Estimated by a model fitted to DFT

* cubic TiRu(110)/bcc W(110) stack: ML-estimated r2SCAN+rVV10 work of separation 6.46 J/m^2
* fcc Al(110)/tetragonal V$_{8}$N(100) stack: ML-estimated r2SCAN+rVV10 work of separation 3.87 J/m^2
* R-3m Bi2Te2S(0001) on R-3c Cr2O3(0001): ML-estimated r2SCAN+rVV10 work of separation 0.51 J/m^2
* Pm-3m Cu3Au(110) on Pbcn Rh2O3(100): ML-estimated r2SCAN+rVV10 (remark: this method failed a lab check: work of separation) work of separation 2.26 J/m^2
* trigonal Ge$_{2}$Sb$_{2}$Te$_{5}$(0001)/tetragonal HfO$_{2}$(100) stack: ML-estimated r2SCAN+rVV10 work of separation 0.46 J/m^2
* hexagonal Cd(10$\bar{1}$1)/body-centered tetragonal In(110) stack: ML-estimated r2SCAN+rVV10 work of separation 1.04 J/m^2
* fcc Ag(100)/rhombohedral CdCN$_{2}$(01$\bar{1}$2) stack: ML-estimated r2SCAN+rVV10 (remark: this method failed a lab check: work of separation) work of separation 0.81 J/m^2
* Sn(100) bonded to VSi$_{2}$(0001): ML-estimated r2SCAN+rVV10 (remark: this method has passed no lab check, and failed one on pairs that react) work of separation 1.67 J/m^2
* rhombohedral SrSn$_{2}$As$_{2}$(0001)/hexagonal BN(0001) stack: ML-estimated r2SCAN+rVV10 (remark: this method failed a lab check: work of separation) work of separation 0.27 J/m^2
* cubic Sr$_{3}$SnO(100)/hexagonal NiSb(10$\bar{1}$0) stack: ML-estimated r2SCAN+rVV10 work of separation 1.52 J/m^2
* hexagonal Ru(10$\bar{1}$1)/orthorhombic InI(001) stack: ML-estimated r2SCAN+rVV10 (remark: this method failed a lab check: work of separation) work of separation 1.66 J/m^2
* I4/mcm Mo5Si3(110) on Imm2 Cu2GeTe3(010): ML-estimated r2SCAN+rVV10 work of separation 2.3 J/m^2
* fcc Ag(110)/orthorhombic Ba$_{3}$P$_{4}$(110) stack: ML-estimated r2SCAN+rVV10 (remark: this method failed a lab check: work of separation) work of separation 1.05 J/m^2
* tetragonal Cu$_{2}$ZnSnSe$_{4}$(001)/cubic PbTiO$_{3}$(100) stack: ML-estimated r2SCAN+rVV10 work of separation 1.22 J/m^2
* pyrite-type PdAs$_{2}$(110)/cubic RbBr(110) stack: ML-estimated r2SCAN+rVV10 (remark: this method failed a lab check: work of separation) work of separation 0.35 J/m^2
* 413 MAX phase AlTi$_{4}$N$_{3}$(0001)/monoclinic Ga$_{2}$O$_{3}$(100) stack: ML-estimated r2SCAN+rVV10 (remark: this method failed a lab check: work of separation) work of separation 2.58 J/m^2
* Zn(0001) bonded to Cu$_{2}$O(111): ML-estimated r2SCAN+rVV10 (remark: this method failed a lab check: a work of adhesion's change between two substrates) work of separation 1.3 J/m^2
* tetragonal Hf$_{2}$Si(001)/bcc Mo(100) stack: ML-estimated r2SCAN+rVV10 work of separation 5.52 J/m^2
* hexagonal Zr(10$\bar{1}$0)/hexagonal Pt$_{2}$Ge(10$\bar{1}$0) stack: ML-estimated r2SCAN+rVV10 work of separation 4.86 J/m^2
* orthorhombic Pd$_{7}$Se$_{4}$(010)/orthorhombic IrGe(011) stack: ML-estimated r2SCAN+rVV10 work of separation 2.29 J/m^2
* AlB2-type YSi$_{2}$(10$\bar{1}$0)/rock-salt InTe(111) stack: ML-estimated r2SCAN+rVV10 work of separation 1.01 J/m^2
* F-43m GaP(111)B on P63mc ZnS(0001)B: ML-estimated r2SCAN+rVV10 work of separation 0.49 J/m^2
* cubic TaIr$_{3}$(110)/tetragonal Co$_{2}$B(101) stack: ML-estimated r2SCAN+rVV10 work of separation 5.29 J/m^2
* fluorite-type PrH$_{2}$(110)/perovskite CaSnO$_{3}$(001) stack: ML-estimated r2SCAN+rVV10 (remark: this method failed a lab check: work of separation) work of separation 2.32 J/m^2